Values estimated by a neural network.

With ML-r2SCAN+U, we obtain for ZnScO3 (010) (space group Pna21) an ionization potential (IP) of 6.18 eV.
With ML-r2SCAN+U, we obtain for MnVO3 (0001) (space group R-3) an ionization potential (IP) of 3.93 eV.
With ML-r²SCAN, we obtain for ordered GeTe0.5Se0.5 (11-20) (space group P63mc) an ionization potential (IP) of 4.70 eV.
Calculations on CdAsI (001) (space group P21/m) with ML-r²SCAN yield an ionization potential (IP) of 5.28 eV.
Calculations on SbPbSe2Br (001) (space group C2/m) with ML-r2SCAN+rVV10 yield an ionization potential (IP) of 5.74 eV.
With ML-r2SCAN+rVV10, we obtain for K2Ca2Tl2Re2O13 (02-21) (space group R-3) an ionization potential (IP) of 5.92 eV.
With ML-r²SCAN, we obtain for the (001) surface of Cu3Zr2O7 (space group Cmcm) an ionization potential (IP) of 5.78 eV.
With ML-r²SCAN, we obtain for Zn5In2Te8 (1110) (space group I-4m2) an ionization potential (IP) of 5.39 eV.